Estimated by a model fitted to DFT

compound	theory	remark	work of interfacial separation [J/m^2]
NiAs(101̄0) on an Y₅Si₃(101̄0) substrate	ML-estimated r2SCAN+rVV10	-	2.9
Cu₂GeTe₃(010) on a Te(101̄0) substrate	ML-estimated r2SCAN+rVV10	this method failed a lab check: work of separation	0.5
Fm-3m Li2Se(110) on P21/c NdS2(100)	ML-estimated r2SCAN+rVV10	-	0.7
Nb₃S₄(112̄0) on a Li(100) substrate	ML-estimated r2SCAN+rVV10	-	1.8
BaHfN₂(001) on a ScPO₄(110) substrate	ML-estimated r2SCAN+rVV10	-	0.6
MgB₄(101) on a Na₂PtO₂(001) substrate	ML-estimated r2SCAN+rVV10	-	1.7
Y₂SiO₅(111̄) on an Ag₂BaGeS₄(110) substrate	ML-estimated r2SCAN+rVV10	-	0.9
Cu₂GeTe₃(010) on an Y₃Ge₅(010) substrate	ML-estimated r2SCAN+rVV10	-	1
YZn(110) on a Zn₂V₂O₇(110) substrate	ML-estimated r2SCAN+rVV10	this method failed a lab check: work of separation	2.3
BiTi₈O₇(010) on a FeAs₂(001) substrate	ML-estimated r2SCAN+rVV10	this method failed a lab check: work of separation	2.1
Sn(100) on an Ag(100) substrate	ML-estimated r2SCAN+rVV10	-	1.6
Pm-3m NiAl(110) on P2/c ZnWO4(110)	ML-estimated r2SCAN+rVV10	this method failed a lab check: work of separation	1.4
NbPd₃(112) on a K₂Te(111) substrate	ML-estimated r2SCAN+rVV10	this method failed a lab check: work of separation	1
ZrS(001) on a Ti₅Si₃(101̄0) substrate	ML-estimated r2SCAN+rVV10	-	2.4
ThSe(100) on a RbSmO₂(0001) substrate	ML-estimated r2SCAN+rVV10	this method failed a lab check: work of separation	0.2
Pm-3n Nb3Ge(111) on R3m InSe(0001)	ML-estimated r2SCAN+rVV10	this method failed a lab check: work of separation	2
TiRu(110) on an YMg(110) substrate	ML-estimated r2SCAN+rVV10	-	3.1
Nb₅Si₃(101) on a Pd₃Sn(111) substrate	ML-estimated r2SCAN+rVV10	-	3.3
W₂B(101) on a WSi₂(001) substrate	ML-estimated r2SCAN+rVV10	-	4.7
TaN(101̄0) (P6̄2m) on a Ti₃O(101̄1) substrate	ML-estimated r2SCAN+rVV10	-	4.9
TiRu(110) on a VNi₃(112) substrate	ML-estimated r2SCAN+rVV10	-	5.2
R-3m Y2C(0001) on P-3m1 SrMg2N2(10-11)	ML-estimated r2SCAN+rVV10	this method failed a lab check: work of separation	0.8
Fe₂B(211) on a cubic ZnS(110) substrate	ML-estimated r2SCAN+rVV10	this method failed a lab check: work of separation	1.3
I41/a AgTcO4(001) on Cmcm MgTi2O5(110)	ML-estimated r2SCAN+rVV10	-	0.7